# Neural-network predictions for possibly hypothetical materials (not first-principles results)

ML-r²SCAN run on Fe₃Dy₃GeTe₅ in R3̄m finished: interband contribution to ε2 at 3 eV = 11.0